- 1L-arsenene/Pt (111) interface: ML-r2SCAN+rVV10 with HSE06 band edges (remark: this method failed a lab check) E_c − E_F at the interface 0.91 eV
- 1L-BiOCl/Ti (0001) interface: ML-r2SCAN+rVV10 with HSE06 band edges (remark: this method failed a lab check) E_c − E_F at the interface 0.70 eV
- 1L-MoTe2/ZrSiTe interface: ML-r2SCAN+rVV10 with HSE06 band edges (remark: this method failed a lab check) E_c − E_F at the interface 1.17 eV
- 1L-GeS/ZrTe2 interface: ML-r2SCAN+rVV10 with HSE06 band edges (remark: this method failed a lab check) E_c − E_F at the interface 1.81 eV
- 1L-MoSi2N4/Ag (100) interface: ML-r2SCAN+rVV10 with HSE06 band edges (remark: this method failed a lab check) E_c − E_F at the interface 0.09 eV
- 1L-GaSe/As (01-12) interface: ML-r2SCAN+rVV10 with HSE06 band edges (remark: this method failed a lab check) E_c − E_F at the interface 1.06 eV
- 1L-α-In2Se3 (tetrahedral In down)/Re (0001) interface: ML-r2SCAN+rVV10 with HSE06 band edges (remark: this method failed a lab check) E_c − E_F at the interface 0.14 eV
- 1L-InSe/RhTe2 interface: ML-r2SCAN+rVV10 with HSE06 band edges (remark: this method failed a lab check) E_c − E_F at the interface 0.86 eV
- 1L-MoSe2/1T-TaS2 interface: ML-r2SCAN+rVV10 with HSE06 band edges (remark: this method failed a lab check) E_c − E_F at the interface 1.27 eV
- 1L-WSe2/Sb (0001) interface: ML-r2SCAN+rVV10 with HSE06 band edges (remark: this method failed a lab check) E_c − E_F at the interface 0.60 eV
- monolayer GaSe on RuAl(110): ML-r2SCAN+rVV10 with HSE06 band edges (remark: this method failed a lab check) E_c − E_F at the interface 1.00 eV
- 1L-ZrSe2/Sb (01-12) interface: ML-r2SCAN+rVV10 with HSE06 band edges (remark: this method failed a lab check) E_c − E_F at the interface 0.23 eV
- 1L-WSe2/RhTe2 interface: ML-r2SCAN+rVV10 with HSE06 band edges (remark: this method failed a lab check) E_c − E_F at the interface 1.26 eV
- 1L-Sb2Te3/Ti (0001) interface: ML-r2SCAN+rVV10 with HSE06 band edges (remark: this method failed a lab check) E_c − E_F at the interface -0.16 eV
- 1L-GaS/Cu (111) interface: ML-r2SCAN+rVV10 with HSE06 band edges (remark: this method failed a lab check) E_c − E_F at the interface 0.55 eV
- 1L-BiOCl/Sn (100) interface: ML-r2SCAN+rVV10 with HSE06 band edges (remark: this method failed a lab check) E_c − E_F at the interface -0.23 eV
- 1L-GeSe/Cu3Au (111) interface: ML-r2SCAN+rVV10 with HSE06 band edges (remark: this method failed a lab check) E_c − E_F at the interface 1.00 eV
- 1L-GeS/Mg (10-10) interface: ML-r2SCAN+rVV10 with HSE06 band edges (remark: this method failed a lab check) E_c − E_F at the interface 0.61 eV
- 1L-α-In2Se3 (octahedral In down)/RhTe2 interface: ML-r2SCAN+rVV10 with HSE06 band edges (remark: this method failed a lab check) E_c − E_F at the interface -0.15 eV
- 1L-PdSe2/TaSe2 interface: ML-r2SCAN+rVV10 with HSE06 band edges (remark: this method failed a lab check) E_c − E_F at the interface 1.67 eV
- 1L-MoSSe (Se side down)/Al (110) interface: ML-r2SCAN+rVV10 with HSE06 band edges (remark: this method failed a lab check) E_c − E_F at the interface 0.59 eV
- 1L-PtTe2/PtTe interface: ML-r2SCAN+rVV10 with HSE06 band edges (remark: this method failed a lab check) E_c − E_F at the interface 0.79 eV
- 1L-WSSe (Se side down)/Ru (0001) interface: ML-r2SCAN+rVV10 with HSE06 band edges (remark: this method failed a lab check) E_c − E_F at the interface 0.98 eV
- monolayer phosphorene on NiTe2: ML-r2SCAN+rVV10 with HSE06 band edges (remark: this method failed a lab check) E_c − E_F at the interface 0.72 eV
- 1L-antimonene/ZrSiS interface: ML-r2SCAN+rVV10 with HSE06 band edges (remark: this method failed a lab check) E_c − E_F at the interface 1.28 eV
- 1L-InSe/Cu3Au (111) interface: ML-r2SCAN+rVV10 with HSE06 band edges (remark: this method failed a lab check) E_c − E_F at the interface 0.28 eV
- 1L-MoSe2/Pd (111) interface: ML-r2SCAN+rVV10 with HSE06 band edges (remark: this method failed a lab check) E_c − E_F at the interface 1.01 eV
- monolayer WSSe (S side down) on Ta(111): ML-r2SCAN+rVV10 with HSE06 band edges (remark: this method failed a lab check) E_c − E_F at the interface 0.69 eV
- 1L-GeSe/Os (0001) interface: ML-r2SCAN+rVV10 with HSE06 band edges (remark: this method failed a lab check) E_c − E_F at the interface 0.86 eV
- 1L-SnO/W (111) interface: ML-r2SCAN+rVV10 with HSE06 band edges (remark: this method failed a lab check) E_c − E_F at the interface 1.89 eV
- 1L-arsenene/Cu (110) interface: ML-r2SCAN+rVV10 with HSE06 band edges (remark: this method failed a lab check) E_c − E_F at the interface 0.64 eV
- monolayer PtSe2 on Sc(0001): ML-r2SCAN+rVV10 with HSE06 band edges (remark: this method failed a lab check) E_c − E_F at the interface 1.38 eV